Approximate values from a learned model for known or invented materials (not first-principles results)

Q: What does ML-r²SCAN give for Y2AgPd4Al3 in P-4m2?
A: The interband ε2 (2 eV) is 8.8.